Rough figures, taken from calculations and perturbed at random

* cubic boron nitride, complex of a B monovacancy and a substitutional Mg impurity at the B site: approximate HSE06 (remark: Mg_B–v_B can rearrange into a lower defect) association energy (energy released on pairing) for (Mg(B)–V(B))³⁻ formed from Mg(B)⁻ + V(B)²⁻ 0.32 eV
* hexagonal La2O3 (space group P-3m1), N on O's site next to Si on La's site: approximate HSE06 (remark: N_O–Si_La(+6) may not be converged; the host may rearrange around N_O(+5); N_O(+5) may not be converged) association energy (energy released on pairing) for (N(O)–Si(La))⁶⁺ formed from N(O)⁵⁺ + Si(La)⁺ 0.47 eV
* diamond cubic elemental silicon, complex of a Na interstitial and a substitutional In dopant: approximate HSE06 association energy (energy released on pairing) for Fermi energy at mid-gap 0.66 eV
* alpha-aluminum(III) oxide, complex of a substitutional Zr impurity at the Al site and a substitutional La impurity at the Al site: approximate HSE06 association energy (energy released on pairing) for (La(Al)–Zr(Al))⁰ formed from La(Al)⁰ + Zr(Al)⁰ 0.6 eV
* magnesium monoxide (MgO) (space group Fm-3m, No. 225), complex of a substitutional Sc impurity at the Mg site and a substitutional Sc impurity at the Mg site: approximate HSE06 association energy (energy released on pairing) for (Sc(Mg)–Sc(Mg))⁰ formed from Sc(Mg)⁰ + Sc(Mg)⁰ 0.87 eV
* zinc-blende GaAs (space group F-43m), Cu on Ga's site next to a vacancy of As: approximate HSE06 (remark: v_As can rearrange into a lower defect) association energy (energy released on pairing) for neutral pair from neutral constituents 1.86 eV
* diamond-cubic germanium, complex of a substitutional Sb dopant and a substitutional Sb dopant: approximate HSE06 association energy (energy released on pairing) for (Sb(Ge)–Sb(Ge))²⁺ formed from Sb(Ge)⁺ + Sb(Ge)⁺ -0.16 eV
* indium gallium zinc oxide (InGaZnO4) (space group P2/m, No. 10), complex of an O monovacancy and an O monovacancy, an ordered alloy: approximate HSE06 (remark: v_O–v_O(+4) may not be converged) association energy (energy released on pairing) for (V(O)–V(O))⁴⁺ formed from V(O)²⁺ + V(O)²⁺ -0.31 eV
* HfZrO4 (space group Pc), Mg on Hf's site next to Y on Hf's site, an ordered alloy: approximate HSE06 (remark: Mg_Hf–Y_Hf can rearrange into a lower defect; the host may rearrange around Mg_Hf(0)) association energy (energy released on pairing) for neutral pair from neutral constituents 1.31 eV
* zinc-blende aluminium arsenide, complex of an Al monovacancy and a substitutional C impurity at the As site: approximate HSE06 (remark: C_As–v_Al(0) can rearrange into a lower defect; C_As–v_Al can rearrange into a lower defect; v_Al(+1) can rearrange into a lower defect; v_Al can rearrange into a lower defect) association energy (energy released on pairing) for Fermi energy at the valence band edge 0.29 eV
* zinc-blende InP (space group F-43m), Zn on In's site next to a vacancy of P: approximate HSE06 association energy (energy released on pairing) for (Zn(In)–V(P))⁰ formed from Zn(In)⁻ + V(P)⁺ 0.94 eV
* disilicon dinitride oxide (Si2N2O) (space group Cmc2_1, No. 36), complex of a substitutional C impurity at the N site and a substitutional Al impurity at the Si site: approximate HSE06 association energy (energy released on pairing) for (Al(Si)–C(N))²⁻ formed from Al(Si)⁻ + C(N)⁻ -1.63 eV
* 4H-carborundum, complex of a substitutional S impurity at the C site and a substitutional Mg impurity at the Si site: approximate HSE06 association energy (energy released on pairing) for (Mg(Si)–S(C))⁰ formed from Mg(Si)²⁻ + S(C)²⁺ 2.34 eV
* alpha-quartz SiO2 (space group P3221), B on Si's site next to interstitial F: approximate HSE06 (remark: B_Si–F_i(0) can rearrange into a lower defect; B_Si–F_i can rearrange into a lower defect; F_i can rearrange into a lower defect) association energy (energy released on pairing) for neutral pair from neutral constituents 2.44 eV
* wurtzite gallium mononitride, complex of a substitutional Li impurity at the Ga site and a substitutional C impurity at the N site: approximate HSE06 (remark: C_N–Li_Ga can rearrange into a lower defect) association energy (energy released on pairing) for (C(N)–Li(Ga))⁺ formed from C(N)⁺ + Li(Ga)⁰ 2.78 eV
* wurtzite AlN (space group P63mc), Zr on Al's site next to interstitial N: approximate HSE06 association energy (energy released on pairing) for (Zr(Al)–N(i))²⁺ formed from Zr(Al)⁺ + N(i)⁺ -0.76 eV
* 2H-MoS2 (space group P63/mmc), F on S's site next to Re on Mo's site: approximate HSE06 (remark: the donor level of Re_Mo is probably too deep) association energy (energy released on pairing) for (F(S)–Re(Mo))⁺ formed from F(S)⁰ + Re(Mo)⁺ -0.17 eV
* baddeleyite-type hafnium(IV) oxide, complex of a substitutional Zr impurity at the Hf site and a substitutional Ta impurity at the Hf site: approximate HSE06 association energy (energy released on pairing) for (Ta(Hf)–Zr(Hf))⁰ formed from Ta(Hf)⁰ + Zr(Hf)⁰ -0.74 eV
* rutile (titanium(IV) oxide), complex of an O monovacancy and a substitutional Al impurity at the Ti site: approximate HSE06 (remark: sensitive to the host's soft mode) association energy (energy released on pairing) for neutral pair from neutral constituents 2.81 eV
* beta-Ga2O3 (space group C2/m), N on O's site next to Si on Ga's site: approximate HSE06 association energy (energy released on pairing) for (N(O)–Si(Ga))²⁺ formed from N(O)⁺ + Si(Ga)⁺ -0.76 eV
* alpha-tin(II) oxide, complex of a substitutional F impurity at the O site and a substitutional F impurity at the O site: approximate HSE06 association energy (energy released on pairing) for (F(O)–F(O))²⁺ formed from F(O)⁺ + F(O)⁺ -0.2 eV
* baddeleyite (zirconium(IV) oxide), complex of a Zr monovacancy and a substitutional F impurity at the O site: approximate HSE06 (remark: the host may rearrange around F_O–v_Zr(0); F_O–v_Zr can rearrange into a lower defect; the host may rearrange around v_Zr(0); v_Zr can rearrange into a lower defect) association energy (energy released on pairing) for neutral pair from neutral constituents 4.46 eV
* hafnon (hafnium(IV) silicate), complex of a substitutional La impurity at the Hf site and a substitutional La impurity at the Hf site: approximate HSE06 association energy (energy released on pairing) for (La(Hf)–La(Hf))⁰ formed from La(Hf)⁰ + La(Hf)⁰ 0.45 eV
* bixbyite In2O3 (space group Ia-3), F on O's site next to Hf on In's site: approximate HSE06 association energy (energy released on pairing) for (F(O)–Hf(In))²⁺ formed from F(O)⁺ + Hf(In)⁺ -1.06 eV